crystal & theory & remark & mass per unit volume [g/cm³] \\
\hline
melt-quenched amorphous Si$_{26}$Ge$_{17}$Sb$_5$Se$_{52}$ & ML-r2SCAN+rVV10 & a learned potential made the glass & 3.89 \\
melt-quenched amorphous 46.6MgO–37.3GeO$_2$–12.4ZrO$_2$–3.6Ga$_2$O$_3$ (mol%) & ML-r2SCAN+rVV10 & a learned potential made the glass & 4.21 \\
melt-quenched amorphous 64.8HfO$_2$–13.6Al$_2$O$_3$–21.6ZrO$_2$ (mol%) & ML-r2SCAN+rVV10 & a learned potential made the glass & 7.54 \\
a-W$_{79}$B$_{12}$Mo$_4$Cr$_5$ & ML-r²SCAN & a learned potential made the glass & 16.65 \\
melt-quenched amorphous Si$_{0.64}$Al$_{0.36}$O$_{1.007}$N$_{0.542}$ & ML-r2SCAN+rVV10 & a learned potential made the glass & 2.83 \\
a-Nb$_{76}$B$_{24}$ & ML-r²SCAN & a learned potential made the glass & 7.74 \\
a-Ca$_{82}$Ta$_8$La$_{10}$ & ML-r²SCAN & a learned potential made the glass & 2.40 \\
amorphous Au72Si28 oxide & ML-r2SCAN+rVV10 & a learned potential made the glass & 6.82 \\
melt-quenched amorphous 64.5Bi$_2$O$_3$–22.4Nb$_2$O$_5$–13.1WO$_3$ (mol%) & ML-r2SCAN+rVV10 & a learned potential made the glass & 7.46 \\
melt-quenched amorphous Sb$_{28}$Ag$_9$Se$_{63}$ & ML-r2SCAN+rVV10 & a learned potential made the glass & 5.44 \\
melt-quenched amorphous As$_{56}$Se$_{44}$ & ML-r2SCAN+rVV10 & a learned potential made the glass & 4.48 \\
melt-quenched amorphous W$_{0.61}$Si$_{0.22}$Al$_{0.17}$O$_{1.01}$N$_{1.01}$ & ML-r2SCAN+rVV10 & a learned potential made the glass & 6.82 \\